Learned estimates of DFT results

RhZrCo2Zn (Imm2) was studied in ML-r2SCAN, where its largest spin moment within a sphere equals 1.51 μB.
Sn2(BF4)F3 (Pnma) was studied in ML-r²SCAN+rVV10 shifted to the HSE06 gap, where its refractive index at long wavelengths equals 1.65.
Within ML-r2SCAN, Pr3Nb10Si10Tc3 (P-3) is found to have a reflectance (633 nm) of 52.6 %.
double perovskite BaPrMn2O6 was studied in ML-r²SCAN+U, where its reflectance (550 nm) equals 12.8 %.